{"formula": "Sc8Co6Cu4Rh5", "sg": "#183", "xc": "ML-r²SCAN", "ΔH_f [eV per atom]": -0.47}
{"formula": "potassium tetracyanothallate(III)", "sg": "#88", "case": "neutral nitrogen monovacancy (V_N), N-rich chemical potentials", "xc": "ML-r²SCAN", "formation energy [eV]": 2.33}
{"formula": "Zr3Se4S2", "sg": "P3m1", "xc": "ML-r2SCAN+rVV10", "B_0 [GPa]": 34.4}
{"formula": "MnO(PO4)", "sg": "Pnma", "case": "neutral O vacancy, O-rich", "xc": "ML-r2SCAN+U", "formation energy [eV]": 0.99}
{"formula": "Pm-3n Cr3Si(100) on P-43m Cu3NbSe4(110)", "xc": "ML-r2SCAN+rVV10", "remark": "this method failed a lab check", "work of interfacial separation [J/m2]": 2.09}
{"formula": "GaP/AlxGa1−xP (x = 0.25) heterostructure, strained to GaAs (001)", "xc": "ML-HSE06 + SOC", "remark": "this method failed a lab check", "valence band offset of the first layer with respect to the second layer [eV]": 0.15}
{"formula": "a-SiO2/a-HfO2 heterostructure with a ternary oxide interlayer of 75 cation% Be and 25 cation% Pa", "xc": "ML-r²SCAN", "remark": "a learned potential made the glass; this method failed a lab check; the HfO2 is largely crystalline", "ΔVt [V]": 0.049}
{"formula": "SrCd2Si2O7·H2O", "sg": "#41", "xc": "ML-r²SCAN", "ε(0)": 8.8}